Estimated by a model fitted to DFT

With ML-estimated HSE06 hybrid DFT, we obtain for iron incorporated on the zinc sublattice complexed with tungsten incorporated on the indium sublattice (Fe_Zn–W_In) in monoclinic IGZO (No. 10) (ordered alloy) a binding energy (positive if they attract) (Fe_Zn(+1) + W_In(+3) → Fe_Zn–W_In(+4)) of -0.88 eV.
Calculations on Cu on Al's site next to F on O's site in α-Al2O3 (R-3c) with estimated HSE06 hybrid DFT (remark: shallow levels aren't counted) yield a transition level above valence band (0/-1) of 3.43 eV.
Calculations on fluorine incorporated on the oxygen sublattice complexed with yttrium incorporated on the hafnium sublattice (F_O–Y_Hf) in hafnon (hafnium silicate) with surrogate HSE06 hybrid DFT yield a binding energy (positive if they attract) (F_O(+1) + Y_Hf(-1) → F_O–Y_Hf(0)) of 0.65 eV.
Calculations on an iron interstitial defect complexed with a hydrogen interstitial defect (Fe_i–H_i) in silicon-I with ML-HSE06 hybrid DFT (remark: shallow levels aren't counted) yield a transition level above valence band (+1/0) of 0.05 eV.
With ML-predicted r2SCAN meta-GGA, we obtain for interstitial yttrium diffusion in ordered zinc-blende GaInAs2 (q = +3) a migration barrier of 1.3 eV.
Calculations on sodium incorporated on the silicon sublattice complexed with tin incorporated on the silicon sublattice (Na_Si–Sn_Si) in β-silicon nitride (No. 176) with ML-predicted HSE06 hybrid DFT (remark: shallow levels aren't counted) yield a transition level above valence band (-2/-3) of 2.65 eV.
Calculations on germanium incorporated on the aluminum sublattice complexed with an oxygen interstitial defect (Ge_Al–O_i) in 2H-aluminum nitride with ML-HSE06 hybrid DFT yield a binding energy (positive if they attract) (Ge_Al(+1) + O_i(-2) → Ge_Al–O_i(-1)) of 1.12 eV.
With estimated HSE06 hybrid DFT, we obtain for nitrogen incorporated on the oxygen sublattice complexed with zirconium incorporated on the germanium sublattice (N_O–Zr_Ge) in argutite (germanium dioxide) a binding energy (positive if they attract) (between neutral defects) of -0.27 eV.
Calculations on fluorine incorporated on the oxygen sublattice complexed with iron incorporated on the yttrium sublattice (F_O–Fe_Y) in cubic yttrium oxide (No. 206) with ML-predicted HSE06 hybrid DFT yield a binding energy (positive if they attract) (between neutral defects) of 2.67 eV.
With ML-HSE06 hybrid DFT, we obtain for sodium incorporated on the hafnium sublattice complexed with tungsten incorporated on the hafnium sublattice (Na_Hf–W_Hf) in m-hafnium oxide a binding energy (positive if they attract) (Fermi level at mid-gap) of 1.73 eV.
With ML-HSE06 hybrid DFT, we obtain for arsenic incorporated on the zirconium sublattice complexed with indium incorporated on the zirconium sublattice (As_Zr–In_Zr) in monoclinic zirconia (No. 14) (remark: shallow levels aren't counted) a transition level below conduction band (-2/-4) of 0.45 eV.
Calculations on Au migration by the vacancy mechanism in SiC (F-43m) (3C, on Si's site, paired with a vacancy of Si, charge -1) with estimated HSE06 hybrid DFT yield a migration barrier of 4.81 eV.
With ML-predicted HSE06 hybrid DFT, we obtain for lithium incorporated on the gallium sublattice complexed with a cobalt interstitial defect (Li_Ga–Co_i) in wurtzite gallium nitride (remark: shallow levels aren't counted) a transition level above valence band (+1/0) of 1.25 eV.
With estimated HSE06 hybrid DFT, we obtain for germanium incorporated on the indium sublattice complexed with sodium incorporated on the indium sublattice (Ge_In–Na_In) in bixbyite indium oxide (No. 206) a binding energy (positive if they attract) (Ge_In(+1) + Na_In(0) → Ge_In–Na_In(+1)) of 0.58 eV.
With ML-estimated HSE06 hybrid DFT, we obtain for carbon incorporated on the oxygen sublattice complexed with molybdenum incorporated on the tin sublattice (C_O–Mo_Sn) in rutile tin dioxide (No. 136) a binding energy (positive if they attract) (between neutral defects) of 2.28 eV.
Calculations on germanium incorporated on the silicon sublattice complexed with strontium incorporated on the silicon sublattice (Ge_Si–Sr_Si) in alpha-quartz silica with ML-HSE06 hybrid DFT (remark: shallow levels aren't counted) yield a transition level below conduction band (+2/+1) of 7.29 eV.
Calculations on chlorine incorporated on the oxygen sublattice complexed with copper incorporated on the titanium sublattice (Cl_O–Cu_Ti) in anatase titanium dioxide with surrogate HSE06 hybrid DFT yield a binding energy (positive if they attract) (Cl_O(+1) + Cu_Ti(-3) → Cl_O–Cu_Ti(-2)) of 1.17 eV.
Calculations on a gallium-on-oxygen antisite defect complexed with tellurium incorporated on the oxygen sublattice (Ga_O–Te_O) in β-gallium oxide with ML-estimated HSE06 hybrid DFT (remark: shallow levels aren't counted) yield a transition level above valence band (+5/+3) of 1.34 eV.
With surrogate HSE06 hybrid DFT, we obtain for magnesium incorporated on the boron sublattice complexed with a cobalt interstitial defect (Mg_B–Co_i) in h-boron nitride (No. 194) a binding energy (positive if they attract) (Mg_B(-1) + Co_i(+1) → Mg_B–Co_i(0)) of 2.14 eV.
Calculations on phosphorus incorporated on the zirconium sublattice complexed with a missing oxygen atom (P_Zr–v_O) in monoclinic HZO (No. 7) (ordered alloy) with ML-estimated HSE06 hybrid DFT yield a binding energy (positive if they attract) (between neutral defects) of 1.27 eV.
Calculations on chlorine incorporated on the arsenic sublattice complexed with tellurium incorporated on the arsenic sublattice (Cl_As–Te_As) in zinc-blende gallium arsenide with ML-estimated HSE06 hybrid DFT yield a binding energy (positive if they attract) (between neutral defects) of 0.3 eV.
With ML-predicted HSE06 hybrid DFT, we obtain for interstitial iron diffusion in rhombohedral lithium tantalate (q = 0) a migration barrier of 0.76 eV.
Calculations on Ba on Mg's site next to Ti on Mg's site in MgO (Fm-3m) with ML-estimated HSE06 hybrid DFT yield a binding energy (positive if they attract) (between neutral defects) of 0.19 eV.
With ML-estimated r2SCAN meta-GGA, we obtain for interstitial ruthenium diffusion in rhombohedral yttrium oxyfluoride (q = +2) a migration barrier of 2.38 eV.